Rough figures, taken from calculations and perturbed at random.

With the approximate DFT-HSE06 functional, the transition level above valence band (+2/+1) for C on B's site next to O on N's site in h-BN (P63/mmc) works out to about 2.15 eV.
The approximate r²SCAN+rVV10 with HSE06 band edges electron barrier from the lower sheet into the upper for a calcium iodide/phosphorene heterobilayer is about 1.4 eV.
The approximate DFT-HSE06 result for the binding energy (positive if they attract) (Fermi level at the conduction band's bottom) of the complex formed by Y substituting for Al and Hf substituting for Al in alpha-Al$_{2}$O$_{3}$ (R$\bar{3}$c, #167) (remark: some electrons of Hf_Al–Y_Al(-3) may be the host's own; some electrons of Hf_Al(-2) may be the host's own) is about 0.76 eV.
The approximate DFT-HSE06 prediction for the segregation energy (from the interior of Si) of an interfacial In_Ge or In_Si defect in the Ge/Si(001) heterostructure (2D concentration of 1.69×10¹⁴ atoms per cm²) is -0.5 eV.
Entry for the complex formed by Zr substituting for Ga and S substituting for O in β-Ga$_{2}$O$_{3}$: approximate DFT-HSE06 metastable transition level below conduction band (+3/+2) = 2.65 eV.
Result for the complex formed by O at an interstitial site and Ga substituting for Si in 4H-SiC, approximate DFT-r2SCAN level, binding energy (positive if they attract) (Ga_Si(-1) + O_i(-2) → Ga_Si–O_i(-3)): about -0.52 eV.
At the approximate DFT-HSE06 level, the transition level above valence band (+1/0) for the complex formed by Ti substituting for Mg and Li substituting for Mg in B1 MgO is about 3.6 eV.
The approximate DFT-HSE06 data give the transition level below conduction band (-1/-2) for the complex formed by N substituting for O and In substituting for Sn in alpha-SnO as -0.08 eV.
